Within ML-r²SCAN, quasi-harmonic to first order, RhCrV<sub>2</sub> [F-43m, no. 216] is found to have a r²SCAN orientation-averaged coefficient of linear thermal expansion at room temperature of 8.3 10⁻⁶/K. Within ML-DFT-r2SCAN, SnGeSi<sub>4</sub> [R-3m, no. 166] is found to have an orientation-averaged linear expansion coefficient α(300 K) of 4.5 10⁻⁶/K. Within ML-r²SCAN, quasi-harmonic to first order, V<sub>5</sub>I<sub>8</sub> [C2/m, no. 12] is found to have a r²SCAN orientation-averaged coefficient of linear thermal expansion at room temperature of 19.5 10⁻⁶/K. Mn<sub>6</sub>Sc<sub>3</sub>Zr<sub>10</sub>Ge<sub>6</sub>C<sub>6</sub> [Fddd, no. 70] was studied in ML-r²SCAN, quasi-harmonic to first order, where its r²SCAN orientation-averaged coefficient of linear thermal expansion at room temperature equals 8.1 10⁻⁶/K. CrInS2 [R-3m] was studied in ML-r²SCAN+rVV10, quasi-harmonic to first order, where its r²SCAN orientation-averaged coefficient of linear thermal expansion at room temperature equals 17.8 10⁻⁶/K. RhNbHf<sub>2</sub> [P4/mmm, no. 123] was studied in ML-DFT-r2SCAN, where its orientation-averaged linear expansion coefficient α(300 K) equals 7.7 10⁻⁶/K. MoB2 [P6/mmm] was studied in ML-r²SCAN, quasi-harmonic to first order, where its r²SCAN orientation-averaged coefficient of linear thermal expansion at room temperature equals 6.9 10⁻⁶/K. Ga<sub>5</sub>Sr<sub>4</sub>Ge [Cmm2, no. 35] was studied in ML-r²SCAN, quasi-harmonic to first order, where its r²SCAN orientation-averaged coefficient of linear thermal expansion at room temperature equals 16.1 10⁻⁶/K. Within ML-r²SCAN, quasi-harmonic to first order, Zr<sub>2</sub>Gd<sub>2</sub>O<sub>7</sub> [Cc, no. 9] is found to have a r²SCAN orientation-averaged coefficient of linear thermal expansion at room temperature of 8.8 10⁻⁶/K. Within ML-DFT-r2SCAN, CuSbTe [C2/m, no. 12] is found to have an orientation-averaged linear expansion coefficient α(300 K) of 12.5 10⁻⁶/K. AgMnTaS4 [Fd-3m] was studied in ML-DFT-r2SCAN, where its orientation-averaged linear expansion coefficient α(300 K) equals 10.0 10⁻⁶/K. BaHfTh3N6 [Fmm2] was studied in ML-r²SCAN, quasi-harmonic to first order, where its r²SCAN orientation-averaged coefficient of linear thermal expansion at room temperature equals 8.2 10⁻⁶/K.